1. La₀.₅Bi₀.₅Al₀.₇₅Sc₀.₂₅O₃/LaSc₀.₂₅Al₀.₇₅O₃ heterojunction, pseudomorphic on NdScO₃(001): an ML model of a dielectric-dependent hybrid + SOC (remark: this method failed a lab check) hole barrier from the first layer into the second 0.2 eV